Calculated results with some random noise added

4H-SiC (#186), (C$_\text{i}$ + O$_\text{i}$) complex by approximate HSE → binding energy (positive if they attract) (C_i(0) + O_i(0) → C_i–O_i(0)) 2.61 eV
monoclinic HfO$_2$, (W$_\text{Hf}$ + Zr$_\text{Hf}$) complex by approximate HSE → binding energy (positive if they attract) (between neutral defects) -0.57 eV